In place of calculations or measurements, all entries below give a machine-learned model's estimate of what the named method would yield. Some random noise has been added.

Within surrogate HSE06, the pair stabilization energy (energy saved by combining two neutral defects into a neutral complex) for an added Li atom on top of the layer captured by the V_S defect in monolayer MoS2 comes to 1.9 eV.
Turning to O occupying one P site and the V_P defect on neighbouring sites in zinc-blende InP, the surrogate HSE06 neutral-pair binding energy (positive when the pair is more stable than its separate neutral parts) amounts to 0.56 eV.
Surrogate HSE06 neutral binding energy (referenced to the two isolated neutral defects, positive if pairing is favoured) for one Se atom in place of a host Sb atom in the first coordination shell of Si substituting for Sb in GaSb (F-43m): 0.7 eV.
Turning to an interstitial Cu atom added to a monovacancy with two Te substituted in its first shell in Ge (Fd-3m) (remark: all defects neutral), the surrogate HSE06 binding energy of the added interstitial amounts to 2.5 eV.
Surrogate r2SCAN+rVV10 | Au(001) bonded to Ta2B(101) (CuAl2 structure) with Cr at an areal density of 13.0 nm^-2 in between (remark: this method has passed no lab check, and failed one on pairs that react) | relaxed separation work (lower of the values for leaving the impurity on the film or on the substrate) | 3.83 J/m2
For substitutional As on the Ge site adjacent to interstitial vanadium in Ge (Fd-3m), the neutral complex binding energy expected from surrogate HSE06 is about 0.31 eV.
Evaluating the best-site segregation energy (interface minus semiconductor interior) for Te on the Ge sublattice in the interfacial region of Zr3Si2/Ge(110) (remark: an idealized interface) with surrogate r2SCAN gives -2.6 eV.
We consider the Ca-on-Mo substitution and B substituting for Mo side by side in bulk 2H-MoS2, for which the surrogate HSE06 neutral binding energy (referenced to the two isolated neutral defects, positive if pairing is favoured) is about 1.36 eV.
For the defect-pair binding energy (all species neutral, positive for attraction) of the H_Mo substitutional defect paired with an extra Nb atom on the monolayer at nearest-neighbour distance in monolayer MoTe2, surrogate HSE06 yields 4.3 eV.
Q: What is the surrogate r2SCAN+rVV10 impurity-modified work of separation for Pb(111) deposited over Cl at a coverage of 3/4 ML on berlinite-type AlPO4(10-12) (remark: this method failed a lab check: a work of adhesion's change between two substrates)? A: 0.4 J/m2.
In this work, the interstitial-to-cluster binding energy for Si containing the vanadium interstitial attached to a cluster of one Sb substituted next to a vacancy (remark: all defects neutral) at the surrogate HSE06 level is about 2.5 eV.
For a system consisting of a pair of adjacent defects in zinc-blende AlAs comprising the Mo interstitial and the V_As defect, the surrogate HSE06 binding energy (drop in energy from two distant neutral defects to one neutral pair) is 2.0 eV.
